Estimates from a network trained on simulations for real and hypothetical materials.

We ran ML-HSE06+SOC on the GaAsP (P content 87.5%)/In<sub>0.25</sub>Al<sub>0.5</sub>Ga<sub>0.25</sub>As<sub>0.875</sub>P<sub>0.125</sub> heterojunction on In<sub>0.375</sub>Al<sub>0.625</sub>As(001) (remark: this method failed a lab check) and found that its hole barrier from the first layer into the second is 0.21 eV. We ran ML-HSE06+SOC on the GaAsP (P content 81.25%)/AlGaP (Al content 37.5%) heterojunction on GaAs(001) (remark: this method failed a lab check) and found that its hole barrier from the first layer into the second is 0.29 eV. We ran ML-HSE06+SOC on the In<sub>0.25</sub>Ga<sub>0.75</sub>As<sub>0.1875</sub>Sb<sub>0.8125</sub>/Zn<sub>0.9375</sub>Mg<sub>0.0625</sub>S<sub>0.1875</sub>Se<sub>0.8125</sub> heterojunction on GaAs(110) (remark: this method failed a lab check) and found that its hole barrier from the first layer into the second is 2.19 eV. When InP/In0.1875Al0.6875Ga0.125As on InP(110) is calculated with ML-HSE06+SOC (remark: this method failed a lab check), the hole barrier from the first layer into the second is -0.19 eV. We ran ML-HSE06+SOC on the InP/In<sub>0.3125</sub>Ga<sub>0.6875</sub>As<sub>0.25</sub>Sb<sub>0.75</sub> heterojunction on InP(001) (remark: this method failed a lab check) and found that its hole barrier from the first layer into the second is -1.19 eV. We ran ML-HSE06+SOC on the GaPSb (Sb content 12.5%)/Al<sub>0.5625</sub>Ga<sub>0.4375</sub>As<sub>0.6875</sub>P<sub>0.3125</sub> heterojunction on GaAs(001) (remark: this method failed a lab check) and found that its hole barrier from the first layer into the second is 0.35 eV. We ran ML-HSE06+SOC on the AlAsSb (Sb content 87.5%)/InAlAs (In content 25%) heterojunction on InP(001) (remark: this method failed a lab check) and found that its hole barrier from the first layer into the second is 0.70 eV. When the InP/InAlAs (In content 31.25%) heterojunction on Al<sub>0.375</sub>Ga<sub>0.625</sub>As(001) is calculated with ML-HSE06+SOC (remark: this method failed a lab check), the hole barrier from the first layer into the second is -0.07 eV. We ran ML-HSE06+SOC on ZnSe/Al0.5625Ga0.4375As0.3125P0.6875 on GaAs(001) (remark: this method failed a lab check) and found that its hole barrier from the first layer into the second is -0.43 eV. When the InAlAs (In content 25%)/Al<sub>0.25</sub>Ga<sub>0.75</sub>As<sub>0.5</sub>Sb<sub>0.5</sub> heterojunction on InP(001) is calculated with ML-HSE06+SOC (remark: this method failed a lab check), the hole barrier from the first layer into the second is -0.63 eV. We ran ML-HSE06+SOC on the CdSeTe (Te content 68.75%)/CdTe heterojunction on InAs(001) (remark: this method failed a lab check) and found that its hole barrier from the first layer into the second is -0.22 eV. We ran ML-HSE06+SOC on the ZnSeTe (Te content 68.75%)/Zn<sub>0.0625</sub>Mg<sub>0.9375</sub>S<sub>0.4375</sub>Te<sub>0.5625</sub> heterojunction on InP(001) (remark: this method failed a lab check) and found that its hole barrier from the first layer into the second is 0.63 eV. When In0.125Al0.125Ga0.75As/In0.3125Al0.625Ga0.0625P on GaAs(001) is calculated with ML-HSE06+SOC (remark: this method failed a lab check), the hole barrier from the first layer into the second is 0.76 eV. When the ZnMgSe (Zn content 75%)/SiGe (Ge content 37.5%) heterojunction on Ge(110) is calculated with ML-HSE06+SOC (remark: this method failed a lab check), the hole barrier from the first layer into the second is -1.35 eV. We ran ML-HSE06+SOC on the AlGaN (Al content 25%)/InAlN (In content 6.25%) heterojunction on GaN(0001) (remark: this method failed a lab check) and found that its hole barrier from the first layer into the second is 0.34 eV. When the In<sub>0.0625</sub>Ga<sub>0.9375</sub>As<sub>0.75</sub>P<sub>0.25</sub>/HgCdSe (Hg content 50%) heterojunction on InP(001) is calculated with ML-HSE06+SOC (remark: this method failed a lab check), the hole barrier from the first layer into the second is 0.37 eV. When In0.3125Ga0.6875As0.3125Sb0.6875/In0.625Ga0.375As0.625Sb0.375 on GaSb(001) is calculated with ML-HSE06+SOC (remark: this method failed a lab check), the hole barrier from the first layer into the second is 0.16 eV. We ran ML-HSE06+SOC on the GaSb/In<sub>0.3125</sub>Al<sub>0.4375</sub>Ga<sub>0.25</sub>N heterojunction on GaN(0001) (remark: this method failed a lab check) and found that its hole barrier from the first layer into the second is 1.84 eV. We ran ML-HSE06+SOC on the InAsP (P content 37.5%)/In<sub>0.4375</sub>Al<sub>0.375</sub>Ga<sub>0.1875</sub>As heterojunction on AlAs<sub>0.4375</sub>P<sub>0.5625</sub>(001) (remark: this method failed a lab check) and found that its hole barrier from the first layer into the second is 0.18 eV. When the AlSb/MgSeTe (Te content 87.5%) heterojunction on InAs(110) is calculated with ML-HSE06+SOC (remark: this method failed a lab check), the hole barrier from the first layer into the second is 1.25 eV. We ran ML-HSE06+SOC on the In<sub>0.3125</sub>Ga<sub>0.6875</sub>As<sub>0.125</sub>Sb<sub>0.875</sub>/In<sub>0.4375</sub>Ga<sub>0.5625</sub>As<sub>0.75</sub>Sb<sub>0.25</sub> heterojunction on AlP<sub>0.1875</sub>Sb<sub>0.8125</sub>(001) (remark: this method failed a lab check) and found that its hole barrier from the first layer into the second is 0.43 eV. We ran ML-HSE06+SOC on In0.625Ga0.375P/Al0.1875Ga0.8125As on Ge(001) (remark: this method failed a lab check) and found that its hole barrier from the first layer into the second is -0.33 eV. When the ZnCdTe (Zn content 50%)/Hg<sub>0.5</sub>Cd<sub>0.5</sub>Se<sub>0.625</sub>Te<sub>0.375</sub> heterojunction on CdS<sub>0.4375</sub>Te<sub>0.5625</sub>(001) is calculated with ML-HSE06+SOC (remark: this method failed a lab check), the hole barrier from the first layer into the second is 0.09 eV. We ran ML-HSE06+SOC on the ZnMgSe (Zn content 75%)/AlGaAs (Al content 68.75%) heterojunction on GaAs(110) (remark: this method failed a lab check) and found that its hole barrier from the first layer into the second is -0.86 eV.